Q: What does ML-HSE give for non-crystalline Ge₂₀Se₄Si₁₅Te₆₁ (remark: a learned potential made the glass)?
A: The estimated gap without tail states is 1.5 eV.

Q: What does ML-r²SCAN give for non-crystalline Al₀.₄Si₀.₃₃Mg₀.₂₇O₁.₅₃ (remark: a learned potential made the glass)?
A: The estimated gap with tail states is 4.2 eV.

Task: estimate the ML-r²SCAN+D3 result for non-crystalline Ge₃₇S₄Se₁₉Te₄₀ (remark: a learned potential made the glass).
Answer: estimated gap without tail states 1.1 eV

Task: estimate the ML-r²SCAN result for non-crystalline Ti₀.₆₈Sr₀.₃₂O₁.₆₈ (remark: a learned potential made the glass).
Answer: estimated gap with tail states 3.2 eV